Machine-learning estimates, not calculations

1. 3C-silicon carbide, migration of the Cu_Si–v_Si pair, charge state -1: ML-predicted r2SCAN migration barrier 4.36 eV
2. alpha-Al2O3 [R-3c], B on Al's site next to interstitial Na: ML-estimated HSE06 (remark: shallow levels aren't counted) (+2/+1) defect level above the top of the valence band 0.53 eV
3. ZrO2 [P42/nmc], Sc migration by the vacancy mechanism, tetragonal, on Zr's site, paired with a vacancy of Zr, charge -5: ML-predicted HSE06 migration barrier 2.86 eV
4. diamond cubic Si [Fd-3m], interstitial Si next to interstitial Si: ML-predicted HSE06 binding energy of the complex for E_F at the VBM (> 0 is attractive) 1.39 eV